Surrogate-model predictions

rutile GeO2, S on O's site next to interstitial H by ML-estimated HSE06 => binding energy (positive if they attract) (S_O(+4) + H_i(+1) → S_O–H_i(+5)) -0.93 eV
zinc-blende ZnS [F-43m], silicon at a sulfur site paired with a Ta_Zn substitution by estimated HSE06 (remark: shallow levels aren't counted) => +1/0 level relative to the VBM 1.02 eV